Surrogate-model predictions

Calculations on P-3m1 Sb₂Te (0001)/P6/mmm yttrium diboride (11-20) with estimated r2SCAN+rVV10 yield a work of separation of 1.4 J/m2.

With estimated r2SCAN+rVV10, we obtain for Cmcm yttrium monosilicide (111)/P6₃/mmc molybdenum disulfide (0001) (remark: this method failed a lab check: work of separation) a work of separation of 0.7 J/m2.

Calculations on Pnma Ru₂Si (100)/Pm-3m CuAu₃ (110) with estimated r2SCAN+rVV10 yield a work of separation of 3.5 J/m2.

Calculations on Im-3m Mo(100) on Fm-3m Cu(100) with estimated r2SCAN+rVV10 yield a work of separation of 3.7 J/m2.